Estimates, from a fitted model

For each compound: ML-estimated tensile modulus [GPa]; ML-estimated thermal conductivity [W/(cm K)]; ML-estimated formation enthalpy [eV/atom]; ML-estimated volume per atom [Å³/atom]
Mn$_2$OS: 89 0.040 -1.48 15.31
ZrAs2O7: 111 0.056 -2.16 14.89
PrNiGe: 95 0.058 -0.76 20.1
Pt1.3Rh2.7: 322 1.2 -0.01 14.18
Ba$_5$P$_2$Se$_{14}$TeY$_2$: 45.6 0.0052 -1.54 29.1
C$_5$CrHfNbTaTi: 459 0.14 -0.74 10.83
cubic BeRh (Pm$\bar{3}$m, no. 221): 272 1.2 -0.59 10.54
Au$_3$Sb: 57 0.24 0.00 18.94
Ti$_{0.17}$Ta$_{0.553}$W$_{0.237}$V$_{0.04}$C: 508 0.18 -0.62 10.66
Nb$_{0.36}$V$_{0.64}$B$_2$: 561 0.71 -0.72 8.26
F$_5$FeZn: 90 0.032 -2.56 12.28
Ti$_{0.5076}$Nb$_{0.0324}$Ta$_{0.22}$V$_{0.24}$B: 465 0.43 -0.89 10.41
Dy$_{0.6}$S$_{1.4}$: 108 0.020 -1.85 19.92
Ti$_{2.6}$Sn$_{0.4}$Ni$_2$: 165 0.074 -0.44 14.51
TbCs3CuBr8: 18.1 0.0048 -1.80 35.4
Al$_{0.97}$Zn$_{0.03}$: 83 1.6 -0.04 16.81